Estimates, from a fitted model

# ML-estimated thermal conductivity k [W/(cm K)]; ML-estimated shear modulus [GPa]; ML-estimated Debye temperature [kelvins]
EuSiP₁.₄₃As₀.₅₇ 0.0289 34 284
Ni₃Fe₃P₄ 0.053 80 445
Mo₃MgS₄ 0.0353 48 363
K5GeAs3 0.0100 9 195
ZnTlSb 0.058 14 147
BaScPbS3F 0.0102 31 255
Ni₁₀BaP₆ 0.097 63 389
Pb₃Ti₂Sr₃O₁₃ 0.0153 59 369
PtCoMnO₄ 0.0488 56 375
AuMnO 0.074 33 236
BaCu(OH)₄·H₂O 0.0156 18 340
Co₂₀IO₂₄P 0.0436 57 458
ZnCl 0.0277 9 183
BaGeTe₄Ag₂ 0.0052 13 146
SeO 0.0374 11 189
As0.23P0.77 0.111 24 282
Co₀.₇₅CuSn₁.₂₅S₄ 0.0143 32 304
La₃C₂Cl₁₇ 0.0095 7.8 186
In₅Tb₃O₁₂ 0.061 67 425
MnSiSr5Cl3O5 0.0145 34 323
La6NiO10 0.0246 62 388
BeGeAs₂ 0.371 55 410
Cu₄RbSb₂ 0.141 19 196
Mo₂LuLiO₈ [C2/c] 0.0287 35 340